{"formula": "orthorhombic Rb2Se3(110)/tetragonal Sr4P2O(101) heterointerface", "xc": "ML-r²SCAN+rVV10 with HSE06 band edges", "valence band offset (film relative to the substrate) [eV]": -0.87}
{"formula": "hexagonal Si3N4(11-20)/hexagonal InN(11-20) heterointerface, fit 2", "xc": "ML-r²SCAN+rVV10 with HSE06 band edges", "valence band offset (film relative to the substrate) [eV]": -0.76}
{"formula": "monoclinic As2Te3(001)/rhombohedral Al4C3(0001) heterointerface", "xc": "ML-r²SCAN+rVV10 with HSE06 band edges", "valence band offset (film relative to the substrate) [eV]": 0.20}
{"formula": "tetragonal AgInSe2(101)/trigonal SiO2(10-10) heterointerface", "xc": "ML-r²SCAN+rVV10 with HSE06 band edges", "valence band offset (film relative to the substrate) [eV]": 3.52}
{"formula": "hexagonal WS2(0001)/orthorhombic BaNb2O6(001) heterointerface, fit 2", "xc": "ML-r²SCAN+rVV10 with HSE06 band edges", "valence band offset (film relative to the substrate) [eV]": 2.00}
{"formula": "cubic KMgF3(110)/trigonal ZrS2(0001) heterointerface", "xc": "ML-r²SCAN+rVV10 with HSE06 band edges", "valence band offset (film relative to the substrate) [eV]": -3.69}
{"formula": "Cmc21 Mg2PN3(100) on P63mc CdBr2(0001)", "xc": "ML-r²SCAN+rVV10 with HSE06 band edges", "valence band offset (film relative to the substrate) [eV]": 3.09}
{"formula": "Immm CsO(011) on R-3 MgPdF6(01-12)", "xc": "ML-r²SCAN+rVV10 with HSE06 band edges", "valence band offset (film relative to the substrate) [eV]": 2.81}
{"formula": "rhombohedral RbIO3(11-20)/C54 RuAl2(111) heterointerface", "xc": "ML-r²SCAN+rVV10 with HSE06 band edges", "valence band offset (film relative to the substrate) [eV]": -3.12}
{"formula": "λ-LaBO3(101)/tetragonal Zr3GeO8(001) heterointerface", "xc": "ML-r²SCAN+rVV10 with HSE06 band edges", "valence band offset (film relative to the substrate) [eV]": 0.46}
{"formula": "tetragonal BPO4(100)/rhombohedral NaScO2(0001) heterointerface", "xc": "ML-r²SCAN+rVV10 with HSE06 band edges", "valence band offset (film relative to the substrate) [eV]": -6.55}
{"formula": "R-3 NaBiO3(0001) on R-3 Te4O9(0001)", "xc": "ML-r²SCAN+rVV10 with HSE06 band edges", "valence band offset (film relative to the substrate) [eV]": -0.16}
{"formula": "trigonal La2O2Se(01-11)/hexagonal Si3N4(11-20) heterointerface", "xc": "ML-r²SCAN+rVV10 with HSE06 band edges", "valence band offset (film relative to the substrate) [eV]": 0.68}
{"formula": "NaCl-type KH(100)/hexagonal CdSe(10-10) heterointerface", "xc": "ML-r²SCAN+rVV10 with HSE06 band edges", "valence band offset (film relative to the substrate) [eV]": -0.91}
{"formula": "cubic PbSe(100)/cubic InP(110) heterointerface", "xc": "ML-r²SCAN+rVV10 with HSE06 band edges", "valence band offset (film relative to the substrate) [eV]": 0.53}
{"formula": "tetragonal CsAgO(101)/orthorhombic Bi2SiO5(100) heterointerface", "xc": "ML-r²SCAN+rVV10 with HSE06 band edges", "valence band offset (film relative to the substrate) [eV]": 1.54}